Approximate values from a learned model for possibly hypothetical materials (not first-principles results):

a Pr2O2Te (103) (I4/mmm)/ZnTe (111)B (F-43m) stack was studied in ML-r2SCAN+rVV10 with HSE06 band edges (remark: 4f levels left out), where its E_v(Pr2O2Te) - E_v(ZnTe) equals 0.0 eV. the SrSnO3/NaSbO3 interface, pseudomorphic on LSAT(001) was studied in an ML model of a dielectric-dependent hybrid+SOC (remark: this method failed a lab check), where its E_c(NaSbO3) - E_c(SrSnO3) equals -1.5 eV.